Estimates, from a fitted model

Columns: ML-estimated coefficient of thermal expansion [ppm/°C]; ML-estimated Young's modulus [GPa]; ML-estimated melting point [K]; ML-estimated Debye temperature [kelvin]
TlInO3 (Pnma): 9 140 1600 340
cubic Hf0.1H0.9C0.94 (Fm-3m): 26 21 560 300